Estimated by a model fitted to DFT

compound & method & remark & work of separation W_sep [J/m^2] \\
\hline
monoclinic zirconium trisulfide (001)/orthorhombic yttrium fluoride (010) junction & estimated r2SCAN+rVV10 & - & 0.3 \\
I4/mmm NbGa3(112) on Pnnm PtGe2(010) & estimated r2SCAN+rVV10 & - & 2.2 \\
Fd-3m Ag2MoO4(110) on F-43m InSb(110) & estimated r2SCAN+rVV10 & - & 0.8 \\
orthorhombic yttrium monosilicide (001)/tetragonal niobium arsenide (101) junction & estimated r2SCAN+rVV10 & - & 2.1 \\
tetragonal NbRu (110)/B2 SmRh (100) junction & estimated r2SCAN+rVV10 & - & 4.5 \\
CrSi2-type tantalum digermanide (0001)/cubic PdCu3 (111) junction & estimated r2SCAN+rVV10 & - & 3.3 \\
orthorhombic ruthenium diboride (001)/orthorhombic platinum silicide (011) junction & estimated r2SCAN+rVV10 & - & 3.1 \\
pyrochlore bismuth iridate (100)/orthorhombic Y3TaO7 (010) junction & estimated r2SCAN+rVV10 & this method failed a lab check: work of separation & 1.4 \\
orthorhombic zirconium monosilicide (010)/tantalum nitride (11-20) [P-6m2] junction & estimated r2SCAN+rVV10 & - & 3.2 \\
trigonal titanium ditelluride (0001)/orthorhombic calcium scandate (001) junction & estimated r2SCAN+rVV10 & this method failed a lab check: work of separation & 0.4 \\
tetragonal ditantalum boride (101)/orthorhombic bismuth niobate (010) junction & estimated r2SCAN+rVV10 & this method failed a lab check: work of separation & 2.6 \\
orthorhombic lanthanum ferrite (100)/α-CaF2 (110) junction & estimated r2SCAN+rVV10 & - & 1.1 \\
P-62m TaN(10-11) on Pnna SnWO4(010) & estimated r2SCAN+rVV10 & this method failed a lab check: work of separation & 0.9 \\
hexagonal carbon (0001)/hexagonal hafnium (10-11) junction & estimated r2SCAN+rVV10 & - & 1.3 \\
trigonal CaMg2Sb2 (0001)/NaCl-type potassium hydride (110) junction & estimated r2SCAN+rVV10 & - & 0.8 \\
P4/mmm PdHg(101) on I4/mmm TiAl3(001) & estimated r2SCAN+rVV10 & - & 2.9 \\